Estimates for ideal, clean interfaces

I-42d CuInS2(101) on P63/m Ba4Ta2O9(0001) by ML-r2SCAN+rVV10 => interface separation energy 0.6 J/m^2
V(110)/zinc blende-type SiC(110) by ML-r2SCAN+rVV10 (remark: this method failed its lab check) => work of interfacial separation per unit area 4.48 J/m^2
film of hexagonal MoS2(0001) on Ag3PS4(100) by ML-r2SCAN+rVV10 => interface separation energy 0.25 J/m^2
film of KBr(100) on Ag2SiO3(001) by ML-r2SCAN+rVV10 => interface separation energy 0.57 J/m^2
film of Th(100) on TaSe3(10-2) by ML-r2SCAN+rVV10 => interface separation energy 2.83 J/m^2
film of CuAl2(101) on monoclinic HfO2(111) by ML-r2SCAN+rVV10 (remark: this method failed a lab check: work of separation) => interface separation energy 1.35 J/m^2
P63/mmc Pt2B(0001) on Pm-3m LaB6(111) by ML-r2SCAN+rVV10 => interface separation energy 2.9 J/m^2
film of MgPd(100) on LuMg(100) by ML-r2SCAN+rVV10 => interface separation energy 3.69 J/m^2